CeMn3Cr4O12 (space group Im-3)
functional: ML-r²SCAN+U
effective hole mass: 10.6 m₀

Na/c-BN(001)
functional: ML-r²SCAN with HSE06 band edges
remark: this method failed a lab check
electron Schottky barrier: 2.59 eV